Machine-learning estimates, not calculations

BN (F-43m), arsenic–cadmium complex (As_B–Cd_B); surrogate HSE06; binding energy of the complex (As_B⁺² + Cd_B⁻¹ → (As_B-Cd_B)⁺¹, isolated defects minus complex) 1.44 eV